# Properties predicted by machine learning for real and hypothetical materials (not simulated directly)

At the ML-r²SCAN level, Na2Hf(PO4)2 [P21/c, no. 14] shows an εs of 8.5.

At the ML-r²SCAN level, Re2B3 [P-3m1, no. 164] shows a formation energy from the elements of -0.32 eV/atom.

According to ML-HSE, a phosphorus dopant on a sulfur site in W26S53 [P1, no. 1] (remark: further charges may be stable) has a transition level ε(0/−) measured from the VBM of 0.12 eV.

At the ML-r²SCAN level, YCr4Zn8 [Iba2] shows a formation energy from the elements of -0.12 eV/atom.

At the ML-r²SCAN level, Mg12Sc6Ti6Al11Ag10 [R-3m, no. 166] shows a bare plasma frequency ωpl of 1.87 eV.

At the ML-GW (G0W0@HSE06) level, MgAl2SnN4 [Pc] shows a predicted band gap of 4.32 eV.

According to ML-r2SCAN with HSE06 band edges, the arsenic vacancy in SrZnAsF [P4/nmm, no. 129] (in the growth that favours it most) (remark: further charges may be stable) has an energy of defect formation with the Fermi level at the gap centre of 1.42 eV.

According to ML-r2SCAN with HSE06 band edges, the interface between Pt2Si and ZnO (000-1) (remark: this method failed a lab check) has a Schottky barrier Φn of 0.61 eV.

At the ML-r2SCAN with HSE06 band edges level, a zirconium dopant on a lanthanum site in La3BeAlS7 [P63, no. 173] (remark: further charges may be stable) shows a transition level ε(+/0) measured from the VBM of 2.16 eV.

At the ML-HSE level, LuGa3C3 [R3m, no. 160] shows a predicted band gap of 0.93 eV.

According to ML-r²SCAN, ErNb3(PO4)6 [R3, no. 146] has an ε_inf of 3.17.

According to an ML model of a dielectric-dependent hybrid+SOC, the β-Al0.5In0.25Ga1.25O3/β-(AlxGa1−x)2O3 (x = 0.25) interface, (010) orientation, at the in-plane lattice constant of β-Al0.25Ga1.75O3 (remark: this method failed a lab check) has a conduction band offset of β-Al0.5Ga1.5O3 with respect to β-Al0.5In0.25Ga1.25O3 of 0.28 eV.

At the ML-r2SCAN+rVV10 level, a neutral Cs vacancy in Cs2Be2Ga2Se3O3 [P-62m] (Cs-rich) shows a formation energy of 4.02 eV.

According to ML-r²SCAN, the (10-1) surface of CuNbO2 [P21/m] has an electron work function of 4.25 eV.

According to ML-r²SCAN, a-SiHfPOx (Si:Hf:P = 66:19:15) (remark: a learned potential made the glass) has an εs of 5.26.

At the ML-r²SCAN level, GeIr2O6 [R-3m, no. 166] (remark: without LO-TO splitting) shows an ω_max(Γ) of 713 cm^-1.

According to ML-r²SCAN, the (312) face of Rb2CuF5 [P4/mmm, no. 123] has an E_surf of 0.24 J m⁻².

According to ML-r2SCAN+rVV10, the (021) surface of Cs2CaGeTe4 [Fddd] has an E_surf of 0.24 J m⁻².

At the ML-r²SCAN level, Mg2NiRhP2 [R3m, no. 160] shows a formation energy from the elements of -0.68 eV/atom.

According to ML-r²SCAN, PdSn3 on AlGaN2(0001) has a specific interfacial energy of 1.28 J m⁻².

According to ML-r²SCAN, amorphous Si68Y20Al12 oxynitride with 11% N (remark: a learned potential made the glass) has a predicted gap with tail states of 4.02 eV.

At the ML-r2SCAN+rVV10 level, double-layer MoO3 (remark: this method failed a lab check) shows an ideal work of separation of 0.381 J m⁻².

At the ML-r2SCAN with HSE06 band edges level, the interface between CuAl and Si (001), with Ba segregation (remark: this method failed a lab check) shows a Schottky barrier Φn of 0.29 eV.

According to ML-r²SCAN, MgBeGe2B4C4 [P-31m, no. 162] has a compression modulus of 160 GPa.

According to an ML model of the study of a defect (r2SCAN+rVV10, against HSE06's band edges), nitrogen in an interstitial position in Ga4Sb3As [I-42m, no. 121] (remark: further charges may be stable) has an energy of formation of the defect with the Fermi energy at the gap centre, in the growth limit that favours it of 3.29 eV.

At the ML-r2SCAN+rVV10 level, InAl2Sb3 [P3m1, no. 156] shows a predicted band gap of 1.02 eV.

At the ML-r²SCAN level, BaCoBi5 [P4/mmm] shows a formation energy from the elements of -0.17 eV/atom.

According to ML-r2SCAN+U and HSE06, CaAgCoF6 [Pca21] has an ε_inf of 2.69.

At the ML-r2SCAN+rVV10 with HSE06 band edges level, a SnSe (010) [Cmcm]/GaSb (110) stack shows a valence band offset of SnSe with respect to GaSb of -0.22 eV.

According to ML-r2SCAN+rVV10, a Na (110)/IrP3 (110) stack, coincidence cell 2 (remark: this method failed a lab check) has a work of separation W_sep of 1.63 J m⁻².

According to ML-r2SCAN with HSE06 band edges, a silicon dopant on a gallium site in Ga2MoO6 [P42/mnm, no. 136] (remark: further charges may be stable) has a transition level ε(+/0) measured from the VBM of 1.86 eV.

According to ML-r2SCAN+rVV10, Ba10H12N2NiO6S2 [P-1, no. 2] has an average electron effective mass of 2.9 mₑ.